Ir [Fm$\bar{3}$m], single calcium impurity atom by ML-r2SCAN → heat of solution ΔH$_{sol}$ from the pure element 0.84 eV
V$_5$Si$_3$ on CdSe (0001) by ML-r2SCAN → interface energy 1.10 J/m^2
ZrCd$_4$Ir$_3$O$_{11}$ [R3], neutral Ir vacancy (V$_{Ir}$), Ir-rich by ML-r2SCAN → E$_f$ 0.08 eV
LaAsTe [Pnma], (1 0 1) surface by ML-r²SCAN+rVV10 → VBM depth below vacuum 4.12 eV